{"formula": "HRhO2", "sg": "Fd-3m", "xc": "ML-DFT-r2SCAN", "hole mass [m_e]": 4}
{"formula": "Cs4MnSbCl12", "sg": "P4/mmm", "xc": "ML-r2SCAN+U+rVV10", "hole mass [m_e]": 4}
{"formula": "LaGdAg2Se2S2", "sg": "P-1", "xc": "ML-DFT-r2SCAN", "hole mass [m_e]": 0.7}
{"formula": "Fr2PoAs7Rh", "sg": "I-4m2", "xc": "ML-DFT-r2SCAN", "hole mass [m_e]": 0.7}
{"formula": "RbSm2CuS4", "sg": "Cmcm", "xc": "ML-DFT-r2SCAN", "hole mass [m_e]": 1.3}
{"formula": "NaLiMgSiTe4", "sg": "Pc", "xc": "ML-r2SCAN+rVV10", "hole mass [m_e]": 1.1}
{"formula": "Zn2Ga2O5", "sg": "P-42m", "xc": "ML-DFT-r2SCAN", "hole mass [m_e]": 2.4}
{"formula": "AlCrF6", "sg": "Fm-3m", "xc": "ML-r2SCAN+U", "hole mass [m_e]": 6}
{"formula": "S10H8Cl2CuAs2", "sg": "P-1", "xc": "ML-r2SCAN+rVV10", "hole mass [m_e]": 10}
{"formula": "Sn4PoSe3", "sg": "Pm", "xc": "ML-r2SCAN+rVV10", "hole mass [m_e]": 0.28}
{"formula": "Gd2CuO4", "sg": "I4/mmm", "xc": "ML-DFT-r2SCAN", "hole mass [m_e]": 0.6}
{"formula": "Rb2Bi(BrO3)5", "sg": "Aem2", "xc": "ML-DFT-r2SCAN", "hole mass [m_e]": 7}
{"formula": "CsMgSbS4", "sg": "P2_1/m", "xc": "ML-r2SCAN+rVV10", "hole mass [m_e]": 1.4}
{"formula": "Mg3Tl6In2Br24Cl2", "sg": "C2/m", "xc": "ML-r2SCAN+rVV10", "hole mass [m_e]": 4}
{"formula": "Y3ScGa4O12", "sg": "Ia-3", "xc": "ML-DFT-r2SCAN", "hole mass [m_e]": 5}
{"formula": "FrPTeO6", "sg": "Pm", "xc": "ML-DFT-r2SCAN", "hole mass [m_e]": 4}